These calculated values have been blurred a little, so none is exact

monoclinic HfO2, Ti replacing a Hf atom beside a Sc atom occupying a Hf site by approximate HSE06 -> pair binding energy at total charge -1 -0.16 eV